Predictions of a model fitted to DFT.

[ML-r²SCAN] Hf₂Sc₃B₄N₃(01-15) (No. 166): surface energy σ = 2.5 J m-2
[ML-r²SCAN] MnCr4Sn (P63mc), (11-23) surface: surface energy σ = 1.6 J m-2
[ML-r²SCAN] Co₂La₅(10-1) (No. 15): surface energy σ = 0.8 J m-2
[ML-r²SCAN] ZnTiS₃O₁₂(051) (No. 44): surface energy σ = 0.5 J m-2
[ML-r²SCAN] Au₂AgNi₁₄GaMn(1-12) (No. 2): surface energy σ = 1.7 J m-2
[ML-r²SCAN] Zn₄KSb₃O₁₂(10-11) (No. 146): surface energy σ = 1.1 J m-2
[ML-r²SCAN] La₂CoGe₆Ir(112) (No. 107): surface energy σ = 1.1 J m-2
[ML-r²SCAN] Sn₃Mg(211) (No. 221): surface energy σ = 0.4 J m-2
[ML-r²SCAN] TlKGeSe₃(201) (No. 12): surface energy σ = 0.1 J m-2
[ML-r²SCAN] Ti4Co2P (Fd-3m), (210) surface: surface energy σ = 2.3 J m-2
[ML-r²SCAN] CuSi₂₃O₄₈(001) (No. 1): surface energy σ = 1.2 J m-2
[ML-r²SCAN] SmLuO₄(010) (No. 8): surface energy σ = 1.5 J m-2